Surrogate-model predictions

[ML-estimated r2SCAN] silicon, W(i) carrying total charge 0: migration barrier = 2.12 eV
[ML-r2SCAN] GeO2 (space group P3121), P_int in the +1 charge state, α-quartz: activation energy for migration = 1.35 eV
[estimated HSE06] ZnTe, Au_int [+1], zinc-blende: long-range migration barrier = 0.38 eV
[ML-predicted HSE06] GaP, Sn on interstitial sites, q = +4, zinc-blende: diffusion barrier = 1.88 eV
[surrogate r2SCAN] Ti (space group P63/mmc), B(Ti) diffusing via V(Ti), hcp: migration enthalpy = 1.2 eV
[ML-r2SCAN] Ge, Lu substituting Ge and migrating via a Ge vacancy with charge +3, diamond-cubic: kinetic barrier to long-range diffusion = 1.72 eV
[surrogate r2SCAN] Al (space group Fm-3m), vacancy-mediated La_Al (V_Al partner), fcc: hopping barrier for long-range diffusion = 1.69 eV
[ML-HSE06] Si3N4, C substituting N and migrating via a N vacancy [0], β-phase: activation energy for migration = 5.18 eV